Approximate values: calculated results with some random noise added.

Method: approximate r2SCAN; property: conduction band offset ΔE<sub>c</sub> (positive if lower in Si); structure: the interface of Si0.75Ge0.25 on Si(001) (remark: the alloy is an ordered stand-in); value: about -0.1 eV.
The approximate r2SCAN+rVV10 with HSE06 band edges functional places the valence band offset ΔE<sub>v</sub> (positive if lower in Ca<sub>3</sub>PN) for Pnma Nd2S3(100) on Pm-3m Ca3PN(110) (remark: 4f levels left out) at about -1.7 eV.
When WTe2 on WSSe (remark: this method failed a lab check: barrier for holes) is treated with approximate r2SCAN+rVV10 with HSE06 band edges, the valence band offset ΔE<sub>v</sub> (positive if lower in WTe<sub>2</sub>) is -0.6 eV.
As for the zinc–carbon complex (Zn<sub>Ga</sub>–C<sub>Ga</sub>) in hexagonal gallium mononitride, the pairing energy (neutral pair from neutral constituents, positive means attraction) with approximate HSE06 comes out at about 3.27 eV.
